Estimates, from a fitted model

# ML-estimated enthalpy of formation [eV/atom]; ML-estimated Debye temperature [kelvin]; ML-estimated average volume per atom [Å³]; ML-estimated thermal conductivity [W m⁻¹ K⁻¹]
GdGaW₃O₁₂ -2.48, 336, 14.34, 2.2
AgH 0.19, 233, 11.25, 3.5
Ni₂TiSb -0.53, 269, 14.22, 12
LaAg₄Si -0.28, 227, 19.80, 15
Zn6Pt23 -0.27, 262, 14.76, 42
C2/c Hg1.7S0.3O1.01I0.97Br0.01Cl0.01 -0.49, 119, 25.3, 0.54
V₅Te₄ -0.49, 256, 20.0, 3.4
BaSr₂P₂O₈ -3.27, 423, 13.43, 2.2
Fe1.94Cr0.06O3 -1.72, 581, 10.13, 9
Co₂Bi₂As₄Se₃S₁₂ -0.25, 218, 22.4, 1.2
VAl -0.26, 537, 14.58, 44
PtAs -0.43, 196, 17.02, 20
Eu2S3 -2.18, 264, 22.3, 1.9
BaSn(BO3)2 -2.68, 410, 12.63, 4.7
SrSc2(SO3)4 -2.33, 350, 14.75, 2.3
Fm-3m Sn0.9956Te0.9Se0.1 -0.31, 200, 31.3, 2.5
SeS₃ 0.00, 168, 25.5, 2.0
Rh₂(SO₄)₃ -1.26, 442, 12.29, 6.5
Co₄B₃ -0.29, 618, 8.44, 15
NaAl₁.₇₃Cu₀.₂₇ -0.07, 390, 20.4, 30
MnP₃ -0.35, 615, 14.45, 10
Gd2Cr3S12 -1.12, 301, 19.95, 1.8
Eu₄Os₆O₁₉ -1.98, 378, 12.29, 5.2
Pa3̄ LiBi₂ -0.25, 126, 26.6, 25
IF₃ -1.33, 174, 17.30, 1.1
Nd₇Te₁₀ -1.69, 200, 31.5, 1.1
LaCl3O12 -0.70, 290, 13.71, 2.1
IrAu 0.24, 245, 15.31, 51
KLuF₄ -3.97, 299, 15.43, 3.0
Ba₃Ta₂O₈ -3.29, 265, 17.21, 1.9
CsIn₂ -0.25, 139, 37.7, 2.1
Zn₀.₉₉Cd₀.₀₁Te -0.60, 224, 28.2, 9